Surrogate-model predictions

a film of Re(0001) on BaAgSb(112̄0) was studied in estimated r2SCAN+rVV10 (remark: this method failed a lab check: work of separation), where its work of separation equals 2.19 J/m².
Within estimated r2SCAN+rVV10, the Ti-terminated Ti₂AlC(0001) (211 MAX structure)/Ir(111) interface (remark: this method has passed no lab check, and failed one on pairs that react) is found to have a work of separation of 6.23 J/m².
a film of BaPd(010) on MgV₂O₆(001) was studied in estimated r2SCAN+rVV10 (remark: this method failed a lab check: work of separation), where its work of separation equals 1.39 J/m².
Within estimated r2SCAN+rVV10, a film of TaRu(101) on CuInTe₂(110) (remark: this method failed a lab check: work of separation) is found to have a work of separation of 2.07 J/m².
a film of AgScSe₂(0001) on SrZnO₂(100) was studied in estimated r2SCAN+rVV10, where its work of separation equals 1.04 J/m².
Within estimated r2SCAN+rVV10, Pm-3m YMg(110) on P42/mnm MgF2(110) (remark: this method failed a lab check: work of separation) is found to have a work of separation of 0.92 J/m².
a film of MnSb(101̄0) on rhombohedral Al₂O₃(0001) was studied in estimated r2SCAN+rVV10 (remark: this method failed a lab check: work of separation), where its work of separation equals 0.51 J/m².
a film of KBr(110) on monoclinic Ga₂O₃(100) was studied in estimated r2SCAN+rVV10, where its work of separation equals 0.36 J/m².
a film of V₂GaC(0001) on ScSb(100) was studied in estimated r2SCAN+rVV10, where its work of separation equals 2.98 J/m².
Pm-3n Mo3Ga(100) on Pm-3m ZrRu(110) was studied in estimated r2SCAN+rVV10, where its work of separation equals 4.04 J/m².
Im-3m Nb(110) on Fm-3m Li2O(111) was studied in estimated r2SCAN+rVV10 (remark: this method failed a lab check: work of separation), where its work of separation equals 0.62 J/m².
Within estimated r2SCAN+rVV10, P6/mmm TaB2(0001) on Fm-3m Rb2SnCl6(111) (remark: this method failed a lab check: work of separation) is found to have a work of separation of 1.59 J/m².
Within estimated r2SCAN+rVV10, Pm-3m YPt3(110) on F-43m InP(100) (remark: this method failed a lab check: work of separation) is found to have a work of separation of 3.48 J/m².
the TiSi₂(001) (C54 structure)/Pt₃Sn(111) interface was studied in estimated r2SCAN+rVV10 (remark: this method has passed no lab check, and failed one on pairs that react), where its work of separation equals 3.69 J/m².
P63/mmc Ti(10-11) on I41/amd Mo2N(001) was studied in estimated r2SCAN+rVV10, where its work of separation equals 4.67 J/m².
a film of Nb₃Si(100) on HfGe₂(010) was studied in estimated r2SCAN+rVV10, where its work of separation equals 3.65 J/m².
P63/mmc Ti2GaN(0001) on Pnma PtSi(100) was studied in estimated r2SCAN+rVV10, where its work of separation equals 4.45 J/m².
a film of TiH₂(112) on CsICl₂(101̄1) was studied in estimated r2SCAN+rVV10 (remark: this method failed a lab check: work of separation), where its work of separation equals 1.85 J/m².
a film of NiB(111) on ZrNi₃(101̄0) was studied in estimated r2SCAN+rVV10, where its work of separation equals 4.24 J/m².
a film of SrHg(100) on CsCl(110) was studied in estimated r2SCAN+rVV10 (remark: this method failed a lab check: work of separation), where its work of separation equals 0.34 J/m².
Within estimated r2SCAN+rVV10, a film of CoAl(110) on ZrPtGe(101) is found to have a work of separation of 3.64 J/m².
Fd-3m PrPt2(100) on Pnnm CrB4(101) was studied in estimated r2SCAN+rVV10, where its work of separation equals 3.45 J/m².
a film of AgAlSe₂(101) on TiO₂(101) [P4₂/mnm] was studied in estimated r2SCAN+rVV10, where its work of separation equals 0.96 J/m².
a film of TaO₂(101) on PdCoO₂(0001) was studied in estimated r2SCAN+rVV10, where its work of separation equals 4.17 J/m².
Fe(110) on YAlO3(010) (orthorhombic perovskite structure) was studied in estimated r2SCAN+rVV10 (remark: this method failed a lab check: a work of adhesion's change between two substrates), where its work of separation equals 2.34 J/m².
a film of Co₂MnSi(111) on TiSe₂(0001) was studied in estimated r2SCAN+rVV10, where its work of separation equals 1.78 J/m².
a film of NbAs(001) on Zr₃AlN(001) was studied in estimated r2SCAN+rVV10, where its work of separation equals 3.68 J/m².
Within estimated r2SCAN+rVV10, a film of BaNbO₃(100) on Au(110) is found to have a work of separation of 1.82 J/m².
Within estimated r2SCAN+rVV10, a film of cubic C(111) on RuAs₂(101) is found to have a work of separation of 3.86 J/m².
Within estimated r2SCAN+rVV10, the SrO-terminated SrTiO₃(001) (cubic perovskite structure)/Os(0001) interface (remark: this method failed a lab check: a work of adhesion's change between two substrates) is found to have a work of separation of 0.78 J/m².
Within estimated r2SCAN+rVV10, a film of LaCuOSe(100) on Na₂Te(110) is found to have a work of separation of 0.58 J/m².
a film of Sr(101̄1) on Nd₂O₃(0001) was studied in estimated r2SCAN+rVV10 (remark: this method failed a lab check: work of separation), where its work of separation equals 0.78 J/m².